{"compound": "ordered In0.25Ga0.75N", "space_group": "Cm, monoclinic", "method": "ML-r2SCANh", "ε_s": 10.3}
{"compound": "HgIn4Te7", "space_group": "C2, monoclinic", "method": "ML-HSEsol", "ε_s": 13.1}
{"compound": "NaSrGaTeO6", "space_group": "Cc, monoclinic", "method": "ML-r2SCAN and HSE06", "ε_s": 14.5}
{"compound": "K3LiScSi3P5", "space_group": "P-1", "method": "ML-r2SCAN and r2SCAN+rVV10", "ε_s": 11.8}
{"compound": "Li2HgTe2", "space_group": "P21/c", "method": "ML-r²SCAN", "ε_s": 15.2}
{"compound": "Ca2GdTmTiVO10", "space_group": "C2", "method": "ML-PBEsol+U", "ε_s": 23.3}
{"compound": "Y3Ga3Ge2O13", "space_group": "R3m, rhombohedral", "method": "ML-r2SCAN, with HSE06's ε∞", "ε_s": 14.8}
{"compound": "Nd2MgMoO6", "space_group": "P21/c, monoclinic", "method": "ML-HSE06", "ε_s": 19.3}
{"compound": "Lu3CuBi6O15", "space_group": "P-1", "method": "ML-r²SCAN", "ε_s": 35.1}
{"compound": "BaAs", "space_group": "P-62m, hexagonal", "method": "ML-r2SCAN and r2SCAN+rVV10", "ε_s": 12.7}
{"compound": "Ca3ZnO4", "space_group": "P3121, trigonal", "method": "ML-r2SCAN and HSE06", "ε_s": 13.6}
{"compound": "InSc2AlO6", "space_group": "P1, triclinic", "method": "ML-r²SCAN", "ε_s": 15.0}
{"compound": "Ac2Ti2O5Se2", "space_group": "C2/m", "method": "ML-r²SCAN", "ε_s": 38.2}
{"compound": "Cs2FeV2O6Br2", "space_group": "Cmm2, orthorhombic", "method": "ML-r2SCAN+U and HSE06", "ε_s": 7.9}
{"compound": "Ba3SrMg3Zn9O16", "space_group": "Cc, monoclinic", "method": "ML-r²SCAN", "ε_s": 13.4}
{"compound": "BaMg(PO4)F", "space_group": "P21/c", "method": "ML-r²SCAN", "ε_s": 8.9}
{"compound": "Dy2O2Se", "space_group": "P-3m1, trigonal", "method": "ML-r²SCAN", "ε_s": 13.2}
{"compound": "magnesium phosphide", "space_group": "P63/mmc, hexagonal", "method": "ML-r²SCAN", "ε_s": 17.5}
{"compound": "Ti4Ta2O13", "space_group": "Ima2, orthorhombic", "method": "ML-r2SCANh", "ε_s": 75}
{"compound": "Tl2ZnSnS4", "space_group": "I-42m, tetragonal", "method": "ML-r2SCANh", "ε_s": 25.7}
{"compound": "Ba3Si6O12C2", "space_group": "P-3, trigonal", "method": "ML-r²SCAN", "ε_s": 8.8}
{"compound": "TlCuO", "space_group": "I-4m2", "method": "ML-r2SCAN+U and HSE06", "ε_s": 16.8}
{"compound": "Ba4PtS3", "space_group": "I4/mmm", "method": "ML-r²SCAN", "ε_s": 15.9}
{"compound": "Mn2Cr4S6O27", "space_group": "Fdd2, orthorhombic", "method": "ML-r2SCAN+U, with HSE06's ε∞", "ε_s": 7.9}